# Properties predicted by machine learning for materials that may not exist (not first-principles results)

Calculations on triclinic Hf₁₅O₃₁Sr (space group #1) (calculated at 300 K) with ML-DFT (r2SCAN) yield a lattice contribution to thermal conductivity in the isotopically pure limit of 5.5 W/m-K.

With ML-r2SCAN+rVV10, we obtain for K5Br4Cl (space group R-3m) a predicted electronic band gap of 5.03 eV.